Surrogate-model predictions

molybdenum(110)/lead tungstate (001) / ML-estimated r²SCAN+rVV10 (remark: this method failed a lab check: a work of adhesion's change between two substrates) / work of separation 1.43 J/m²
Fm-3m NiSi2(111) on Pnma Ca2GeO4(100) / ML-estimated r²SCAN+rVV10 (remark: this method failed a lab check: work of separation) / work of separation 0.74 J/m²
hexagonal ruthenium(10-10) grown on hexagonal thallium(0001) / ML-estimated r²SCAN+rVV10 / work of separation 2.58 J/m²
cubic V3Ge(100) grown on tetragonal Ta4N5(001) / ML-estimated r²SCAN+rVV10 / work of separation 3.39 J/m²